Machine-learning estimates, not calculations

ML-estimated r2SCAN+rVV10 run on Ni₃Sn₄(100) on a ZnO(10-10) substrate (remark: this method failed a lab check: work of separation) finished: work of separation = 1.81 J/m2
ML-estimated r2SCAN+rVV10 run on MgAu(100) on a MgWO₄(11-1) substrate (remark: this method failed a lab check: work of separation) finished: work of separation = 1.38 J/m2
ML-estimated r2SCAN+rVV10 run on Im-3m Fe(100) on Imm2 Cu2GeTe3(121) finished: work of separation = 2.25 J/m2
ML-estimated r2SCAN+rVV10 run on BaAgSb(10-10) on an YCuS₂(100) substrate finished: work of separation = 0.54 J/m2